Neural-network predictions (not simulated directly):

crystal, symmetry, system, theory, remark, result
amorphous Si53Hf34Y13 oxide, -, -, ML-r2SCAN, a learned potential made the glass, static relative permittivity 9.2
RbBe2(BO3)F2 (rubidium beryllium borate fluoride), No. 167, at 300 K, ML-r2SCAN, -, isotopically pure κ_ph 3.5 W/m-K
BaCo2V2O8 (barium cobalt vanadate), No. 142, "(110)-oriented surface, from the bulk band edges", ML-HSE06, -, ionization potential (IP) 7.12 eV
ScTiCo2, No. 225, -, ML-r2SCAN, -, plasma frequency ω_p 4.54 eV
Ti4NbRh3, No. 123, -, ML-r2SCAN, -, enthalpy of formation -0.61 eV per atom
Ba6Al2Ga4O15, No. 13, -, ML-r2SCAN, -, hole mass 11.4 mₑ
RuY3O4Br4, No. 38, -, ML-r²SCAN+rVV10, -, estimated electronic band gap 0.64 eV
RbH2PO4·2H2O, P212121, -, ML-r2SCAN, without LO-TO splitting, highest optical phonon frequency at Γ 3507 cm^-1
ZrNi6Sn2Pt2Rh, No. 119, -, ML-r2SCAN, -, shear modulus 70 GPa
CsMgScS3, Cmcm, -, ML-HSE06, -, estimated electronic band gap 3.37 eV
Cu3SnPdF14, No. 11, -, ML-HSE06, -, estimated electronic band gap 3.10 eV
Mn5Co4Ru, No. 47, -, ML-r2SCAN, -, mean linear CTE at 300 K 10.8 ppm/K
Ta(110) on a La2O3(0001) substrate, -, -, ML-r²SCAN+rVV10 with HSE06 band edges, -, electron barrier height 1.10 eV
amorphous Co85B5Hf10, -, -, ML-r2SCAN, a learned potential made the glass, density (d) 9.84 g/cc
MgGe2, No. 205, "neutral germanium monovacancy, Ge-rich", ML-r2SCAN, -, E_f 0.82 eV
Na2Mg2PdH6, No. 62, "(100)-oriented surface, from the bulk band edges", ML-r2SCAN, -, ionization potential (IP) 3.82 eV
Ru(0001) on a LaGaO3(120) substrate, -, -, ML-r²SCAN+rVV10 with HSE06 band edges, -, electron barrier height 2.49 eV
GdKS2, R-3m, (0001) surface, ML-r2SCAN, -, E_surf 0.54 J m⁻²
Pa3Rh3Sb4, No. 220, hydrogen in an interstitial position, ML-HSE06, further charges may be stable, (+/0) charge transition level above the VBM 0.57 eV
Rb8Au2O3, C2/m, -, ML-r²SCAN+rVV10, -, estimated electronic band gap 0.87 eV
C11H8IN3O2, No. 2, -, ML-r2SCAN, -, static dielectric constant κ 4.48
Sn (elemental tin), No. 141, Cr in dilute solid solution, ML-r2SCAN, -, enthalpy of solution from the pure element 0.97 eV
CdIn4Br6, No. 128, -, ML-r²SCAN and r²SCAN+rVV10, -, static dielectric constant κ 45.8
amorphous Ge0.5Ta0.5O1.93P0.21 on GaN, -, -, ML-r²SCAN with hybrid band edges, a learned potential made the glass; this method failed a lab check, barrier height for electrons going from the semiconductor to the insulator 1.69 eV
BiSbAs2P4, Cm, -, ML-r²SCAN+rVV10, -, shear modulus 22.8 GPa
C9H8N2S5, P-1, "(1-10) surface, from the bulk band edges", ML-r²SCAN+rVV10, -, ionization potential (IP) 5.07 eV
CuZnTeI, R3m, -, ML-r²SCAN+rVV10, -, shear modulus 20.1 GPa
Sc4Pd5Zn, No. 123, (110)-oriented surface, ML-r2SCAN, -, E_surf 1.26 J m⁻²
KAlSiO4, No. 33, antisite aluminum on the silicon sublattice, ML-r²SCAN with HSE06 band edges, further charges may be stable, (0/−) charge transition level above the VBM 2.31 eV
a-Ga0.41Hf0.29Te0.3, -, -, ML-r²SCAN+rVV10, a learned potential made the glass, elastic modulus (E) 64 GPa
PdBi2/O-terminated diamond(110) contact, -, -, ML-r²SCAN with HSE06 band edges, this method failed a lab check, electron barrier height 3.52 eV
ordered ZnTe0.125Se0.875, No. 216, erbium incorporated on the zinc sublattice, ML-r²SCAN with HSE06 band edges, further charges may be stable; 4f levels left out, (+/0) charge transition level above the VBM 2.10 eV